Estimated by a model fitted to DFT

HfO2 in Pca21, #29, La-for-Hf substitution adjacent to a Sn-for-Hf substitution by ML-HSE06 => binding energy of the complex (positive if bound) for La_Hf[−1] + Sn_Hf[−2] → (La_Hf-Sn_Hf)[−3] -0.05 eV